# Properties predicted by machine learning for possibly hypothetical materials (not simulated directly)

Calculations on Al₀.₁₈₇₅Ga₀.₈₁₂₅As₀.₈₇₅P₀.₁₂₅/GaPSb (43.75% Sb) on In₀.₀₆₂₅Al₀.₉₃₇₅P(001) with ML-HSE06+SOC (remark: this method failed a lab check) yield a conduction-band edge of GaP₀.₅₆₂₅Sb₀.₄₃₇₅ above that of Al₀.₁₈₇₅Ga₀.₈₁₂₅As₀.₈₇₅P₀.₁₂₅ of -0.20 eV.
With ML-HSE06+SOC, we obtain for InP/In0.3125Al0.6875As0.875P0.125 on In0.375Al0.625As(001) (remark: this method failed a lab check) a conduction-band edge of In₀.₃₁₂₅Al₀.₆₈₇₅As₀.₈₇₅P₀.₁₂₅ above that of InP of 0.53 eV.
With ML-HSE06+SOC, we obtain for In₀.₉₃₇₅Al₀.₀₆₂₅As₀.₈₇₅Sb₀.₁₂₅/In₀.₂₅Al₀.₁₈₇₅Ga₀.₅₆₂₅As₀.₂₅Sb₀.₇₅ on In₀.₂₅Ga₀.₇₅Sb(001) (remark: this method failed a lab check) a conduction-band edge of In₀.₂₅Al₀.₁₈₇₅Ga₀.₅₆₂₅As₀.₂₅Sb₀.₇₅ above that of In₀.₉₃₇₅Al₀.₀₆₂₅As₀.₈₇₅Sb₀.₁₂₅ of 0.61 eV.
Calculations on AlGaSb (31.25% Al)/GaPSb (75% Sb) on GaSb(001) with ML-HSE06+SOC (remark: this method failed a lab check) yield a conduction-band edge of GaP₀.₂₅Sb₀.₇₅ above that of Al₀.₃₁₂₅Ga₀.₆₈₇₅Sb of -0.46 eV.
With ML-HSE06+SOC, we obtain for In0.5625Ga0.4375As/Al on In0.0625Al0.9375P(001) (remark: this method failed a lab check) a conduction-band edge of Al above that of In₀.₅₆₂₅Ga₀.₄₃₇₅As of 0.27 eV.
With ML-HSE06+SOC, we obtain for In0.375Al0.25Ga0.375P/GaAs0.3125P0.6875 on GaAs(001) (remark: this method failed a lab check) a conduction-band edge of GaAs₀.₃₁₂₅P₀.₆₈₇₅ above that of In₀.₃₇₅Al₀.₂₅Ga₀.₃₇₅P of -0.05 eV.
With ML-HSE06+SOC, we obtain for germanium/In₀.₅Al₀.₂₅Ga₀.₂₅As₀.₂₅P₀.₇₅ on MgS₀.₄₃₇₅Se₀.₅₆₂₅(001) (remark: this method failed a lab check) a conduction-band edge of In₀.₅Al₀.₂₅Ga₀.₂₅As₀.₂₅P₀.₇₅ above that of Ge of 0.33 eV.
Calculations on cadmium telluride/HgMgTe (56.25% Hg) on In₀.₇₅Al₀.₂₅Sb(110) with ML-HSE06+SOC (remark: this method failed a lab check) yield a conduction-band edge of Hg₀.₅₆₂₅Mg₀.₄₃₇₅Te above that of CdTe of -0.29 eV.
With ML-HSE06+SOC, we obtain for GeSn (6.25% Sn)/ZnCdS (18.75% Zn) on Ge(001) (remark: this method failed a lab check) a conduction-band edge of Zn₀.₁₈₇₅Cd₀.₈₁₂₅S above that of Ge₀.₉₃₇₅Sn₀.₀₆₂₅ of -0.33 eV.
Calculations on InAlAs (50% In)/In₀.₄₃₇₅Al₀.₅Ga₀.₀₆₂₅As on GaAs₀.₃₇₅Sb₀.₆₂₅(110) with ML-HSE06+SOC (remark: this method failed a lab check) yield a conduction-band edge of In₀.₄₃₇₅Al₀.₅Ga₀.₀₆₂₅As above that of In₀.₅Al₀.₅As of -0.03 eV.
Calculations on InAsP (75% P)/InAsP (81.25% P) on GaSb(001) with ML-HSE06+SOC (remark: this method failed a lab check) yield a conduction-band edge of InAs₀.₁₈₇₅P₀.₈₁₂₅ above that of InAs₀.₂₅P₀.₇₅ of 0.03 eV.
With ML-HSE06+SOC, we obtain for In0.1875Ga0.8125As0.0625P0.9375/In0.125Al0.625Ga0.25As0.5Sb0.5 on In0.25Al0.75As0.5Sb0.5(001) (remark: this method failed a lab check) a conduction-band edge of In₀.₁₂₅Al₀.₆₂₅Ga₀.₂₅As₀.₅Sb₀.₅ above that of In₀.₁₈₇₅Ga₀.₈₁₂₅As₀.₀₆₂₅P₀.₉₃₇₅ of 0.64 eV.